Approximate values from a learned model.

ML-HSE gives BiLu2OF7 in C2/c an electronic permittivity of 2.74.
ML-r²SCAN predicts that amorphous Si79Y13Mg8 oxynitride with 56% N (remark: a learned potential made the glass) has a static dielectric constant of 9.1.